* monoclinic PdGe15O32 (space group C2): ML-r2SCAN compression modulus 236 GPa
* orthorhombic W2Fe3Ga (space group Cmcm): ML-r2SCAN compression modulus 205 GPa
* tetragonal Ti5Cr2Co2Pb (space group P4/mmm): ML-r2SCAN compression modulus 119 GPa
* tetragonal LaTiS (space group I4/mmm): ML-r2SCAN compression modulus 84 GPa
* trigonal NiZnAs (space group P-31m): ML-r2SCAN compression modulus 116 GPa
* monoclinic Pb2As2S6 (space group P2_1/c): ML-r2SCAN+rVV10 compression modulus 29.9 GPa
* hexagonal Tm3CoRhIn4 (space group P-6): ML-r2SCAN+rVV10 compression modulus 91 GPa
* monoclinic DyNbO4 (space group C2/c): ML-r2SCAN+U compression modulus 155 GPa